Surrogate-model predictions

cubic CdTe (110)/tetragonal ZnGeAs₂ (110) interface by estimated r2SCAN+rVV10 → work of separation 0.47 J/m²
cubic Nb₃Te (110)/cubic CaF₂ (110) interface by estimated r2SCAN+rVV10 (remark: this method failed a lab check: work of separation) → work of separation 1.07 J/m²
Ni(001) on PdSi(111) (MnP structure) by estimated r2SCAN+rVV10 (remark: this method has passed no lab check, and failed one on pairs that react) → work of separation 4.17 J/m²
P63/mmc PdTe(10-10) on Fm-3m TiN(100) by estimated r2SCAN+rVV10 → work of separation 0.9 J/m²
monoclinic Nb₂Se (001)/cubic HfO₂ (111) interface by estimated r2SCAN+rVV10 (remark: this method failed a lab check: work of separation) → work of separation 0.87 J/m²
Zn(0001) on YF3(111) (β-YF3 structure) by estimated r2SCAN+rVV10 (remark: this method failed a lab check: a work of adhesion's change between two substrates) → work of separation 0.35 J/m²
orthorhombic LiC (112)/monoclinic Sb₂AsS₂ (201̄) interface by estimated r2SCAN+rVV10 → work of separation 0.45 J/m²
P4/mmm PdHg(111) on F-43m GaSb(100) by estimated r2SCAN+rVV10 (remark: this method failed a lab check: work of separation) → work of separation 1.81 J/m²
hexagonal Zr₅Al₃C (101̄0)/cubic YZn (110) interface by estimated r2SCAN+rVV10 → work of separation 2.55 J/m²
P63/mmc Mo2GaC(0001) on R-3m RbSmSe2(0001) by estimated r2SCAN+rVV10 (remark: this method failed a lab check: work of separation) → work of separation 0.5 J/m²
P4/nmm ZrSiS(001) on I-42d SiO2(001) by estimated r2SCAN+rVV10 (remark: this method failed a lab check: work of separation) → work of separation 1.23 J/m²
orthorhombic VB (010)/cubic ThN (100) interface by estimated r2SCAN+rVV10 → work of separation 2.53 J/m²